Machine-learning estimates, not calculations

[estimated r²SCAN+rVV10] SiTe2(0001) with a Ni3Sn4(001) overlayer: work per unit area to separate the interface into two free surfaces = 0.99 J m-2
[estimated r²SCAN+rVV10] ScSb(100) with a SrHg(100) overlayer: work per unit area to separate the interface into two free surfaces = 1.23 J m-2
[estimated r²SCAN+rVV10] InS(100) with an Y2BiO2(101) overlayer (remark: this method failed a lab check: work of separation): work per unit area to separate the interface into two free surfaces = 0.84 J m-2
[estimated r²SCAN+rVV10] SrMg(110) with an YbHg(110) overlayer: work per unit area to separate the interface into two free surfaces = 1.43 J m-2
[estimated r²SCAN+rVV10] Ag2BaS2(0001) with a hexagonal MoS2(0001) overlayer: work per unit area to separate the interface into two free surfaces = 0.48 J m-2
[estimated r²SCAN+rVV10] CuGaSe2(110) with a PtCoO2(01-12) overlayer (remark: this method failed a lab check: work of separation): work per unit area to separate the interface into two free surfaces = 0.78 J m-2
[estimated r²SCAN+rVV10] WSi2(101) covered by Al(001) (remark: this method has passed no lab check, and failed one on pairs that react): reversible work per unit area to separate the interface into two free surfaces = 2.66 J m-2
[estimated r²SCAN+rVV10] P63/mcm Hf5Si3(10-10) on Pnnm OsAs2(010) (remark: this method failed a lab check: work of separation): work per unit area to separate the interface into two free surfaces = 3.28 J m-2
[estimated r²SCAN+rVV10] β-Co(111) with a CoGa(110) overlayer: work per unit area to separate the interface into two free surfaces = 3.88 J m-2
[estimated r²SCAN+rVV10] Pca21 HfO2(210) on C2/m Ga4GeO8(001): work per unit area to separate the interface into two free surfaces = 1.54 J m-2
[estimated r²SCAN+rVV10] Ca4Al6O13(100) with a NaBr(100) overlayer: work per unit area to separate the interface into two free surfaces = 0.4 J m-2
[estimated r²SCAN+rVV10] Fddd TiSi2(111) on P63/mmc AlTi4N3(0001): work per unit area to separate the interface into two free surfaces = 3.95 J m-2
[estimated r²SCAN+rVV10] ilmenite-type CaSnO3(01-12) with a Sr2B2O5(100) overlayer: work per unit area to separate the interface into two free surfaces = 0.94 J m-2
[estimated r²SCAN+rVV10] Ti6O(0001) with a CoGa3(001) overlayer: work per unit area to separate the interface into two free surfaces = 3.84 J m-2
[estimated r²SCAN+rVV10] Ta5B6(010) with a TiRu(110) overlayer: work per unit area to separate the interface into two free surfaces = 5.8 J m-2
[estimated r²SCAN+rVV10] Cmc21 Ca3Ti2O7(100) on P-4m2 Ga2AsP(100) [zincblende (110)]: work per unit area to separate the interface into two free surfaces = 0.9 J m-2